- rhombohedral ordered Rb₂K₀.₅Li₀.₅CoF₆ in R3̄m, No. 166: ML-DFT-r2SCAN F_vib including zero-point energy at 100 K 37 meV atom⁻¹
- monoclinic Ga₆Se₇ in P2₁/m, No. 11: ML-r2SCAN+rVV10 F_vib including zero-point energy at 100 K 20 meV atom⁻¹
- cubic Au₇Ga₈Mn₇Sc₂ in F4̄3m, No. 216: ML-DFT-r2SCAN F_vib including zero-point energy at 100 K 19 meV atom⁻¹
- tetragonal NP₂Pd₂ in I4/mmm, No. 139: ML-DFT-r2SCAN F_vib including zero-point energy at 100 K 50 meV atom⁻¹
- rhombohedral KO₂Tl in R3̄m, No. 166: ML-DFT-r2SCAN F_vib including zero-point energy at 100 K 39 meV atom⁻¹
- cubic Ca₃PbSSe₃ in Pm3̄m, No. 221: ML-r2SCAN+rVV10 F_vib including zero-point energy at 100 K 19 meV atom⁻¹
- triclinic Gd₂O₁₅S₂Se₂ in P1, No. 1: ML-DFT-r2SCAN F_vib including zero-point energy at 100 K 82 meV atom⁻¹
- monoclinic GeHf₃O₁₆Ti₄ in P2/c, No. 13: ML-r2SCAN+U F_vib including zero-point energy at 100 K 72 meV atom⁻¹
- tetragonal CoLaO₆Te in P4/mmm, No. 123: ML-DFT-r2SCAN F_vib including zero-point energy at 100 K 70 meV atom⁻¹
- monoclinic Nb₂O₈TiZn in P2, No. 3: ML-DFT-r2SCAN F_vib including zero-point energy at 100 K 68 meV atom⁻¹
- orthorhombic InLiSSe in Cmcm, No. 63: ML-r2SCAN+rVV10 F_vib including zero-point energy at 100 K 32 meV atom⁻¹
- triclinic O₆TaTiV₂ in P1, No. 1: ML-r2SCAN+U F_vib including zero-point energy at 100 K 66 meV atom⁻¹